Estimates from a network trained on simulations for known or invented materials (not simulated directly)

orthorhombic BaMgZnCdO₆ (No. 16), at a temperature of 300 K / ML-r2SCAN+U / frequency at 50% cumulative lattice thermal conductivity: 42 cm⁻¹